Approximate values: calculated results with some random noise added.

Modelling the Zr_Y-F_O complex in C-type yttria with approximate hybrid DFT (HSE06), one finds that the Eb for neutral pair from neutral constituents (positive = bound) is about 0.55 eV.
Method: approximate hybrid DFT (HSE06); property: Eb for neutral pair from neutral constituents (positive = bound); structure: the P_S-Nb_Mo complex in 2H-molybdenum disulphide; value: -0.2 eV.
Within approximate hybrid DFT (HSE06), the Eb for neutral pair from neutral constituents (positive = bound) for Al on Zr's site next to Si on Hf's site in HfZrO4 (Pc, an ordered alloy) comes to about 0.8 eV.
In approximate hybrid DFT (HSE06), the Eb for neutral pair from neutral constituents (positive = bound) associated with the Nᵢ-Si_Hf complex in m-hafnia (remark: N_i can rearrange into a lower defect) is about 1.46 eV.
Question: For the Hᵢ-V_Si complex in diamond cubic silicon (Fd3̄m, #227), what is the Eb for neutral pair from neutral constituents (positive = bound) in approximate hybrid DFT (HSE06)? Answer: about 2.77 eV.
Modelling the Na_Cu-Mg_Cu complex in cuprite (copper(I) oxide) (remark: the host may rearrange around Mg_Cu–Na_Cu(0)) with approximate hybrid DFT (HSE06), one finds that the Eb for neutral pair from neutral constituents (positive = bound) is 0.3 eV.
For the Se_As-Be_Ga complex in cubic gallium(III) arsenide, the approximate hybrid DFT (HSE06) Eb for neutral pair from neutral constituents (positive = bound) is about 2.0 eV.
The Eb for neutral pair from neutral constituents (positive = bound) obtained with approximate hybrid DFT (HSE06) for the Hᵢ-V_N complex in h-boron nitride (P6₃/mmc, #194) is about 4.16 eV.
Note on the Fᵢ-O_N complex in wurtzite gallium(III) nitride (remark: F_i can rearrange into a lower defect): Eb for neutral pair from neutral constituents (positive = bound) with approximate hybrid DFT (HSE06) is about 4.1 eV.
The approximate hybrid DFT (HSE06) data give the Eb for neutral pair from neutral constituents (positive = bound) for F on O's site next to W on Hf's site in HfZrO4 (Pc, an ordered alloy) as about 0.77 eV.
We consider the Ga_Sn-Ga_Sn complex in alpha-stannous oxide (P4/nmm, #129), for which the approximate hybrid DFT (HSE06) Eb for neutral pair from neutral constituents (positive = bound) is about 0.63 eV.
For the Sr_Hf-Sc_Hf complex in monoclinic hafnia (remark: the host may rearrange around Sc_Hf–Sr_Hf(0); the host may rearrange around Sr_Hf(0)), the Eb for neutral pair from neutral constituents (positive = bound) at the approximate hybrid DFT (HSE06) level of theory is about 1.32 eV.
For the V_La-Sr_La complex in A-lanthana (remark: the host may rearrange around Sr_La–v_La(0); the host may rearrange around v_La(0)), the approximate hybrid DFT (HSE06) Eb for neutral pair from neutral constituents (positive = bound) is about 1.03 eV.
